Calculated results with some random noise added

Task: estimate the approximate HSE06 result for Si substituting for Hf paired with substitutional Sr on the Hf sublattice in monoclinic HfO2 (remark: the host may rearrange around Si_Hf–Sr_Hf(+1); a lower state of Si_Hf–Sr_Hf(+1) may be missing; the host may rearrange around Sr_Hf(0)).
Answer: binding energy (positive if they attract) (Si_Hf(+1) + Sr_Hf(0) → Si_Hf–Sr_Hf(+1)) 1.6 eV